Machine-learning estimates, not calculations

* wurtzite GaN, nearest-neighbour pair of substitutional Se on the N site and La substituting for Ga: ML-estimated HSE06 pair binding energy (La_Ga(0) + Se_N(+1) → La_Ga–Se_N(+1)) -0.12 eV
* zinc-blende GaAs, Lu substituting for Ga and substitutional F on the As site on neighbouring sites: estimated HSE06 binding energy for all-neutral constituents 1.08 eV
* SiGe, ordered as zinc blende (the real alloy is random), P on the Ge sublattice with a single Be atom replacing Ge as its nearest neighbour: surrogate HSE06 binding energy (positive if they attract) (Be_Ge(-2) + P_Ge(+1) → Be_Ge–P_Ge(-1)) 0.59 eV
* β-Si3N4 (space group P63/m), complex of Mg occupying one Si site and Fe on the Si sublattice at nearest-neighbour separation: surrogate HSE06 stabilization energy of the pair in Fe_Si(-1) + Mg_Si(-1) → Fe_Si–Mg_Si(-2) 0.29 eV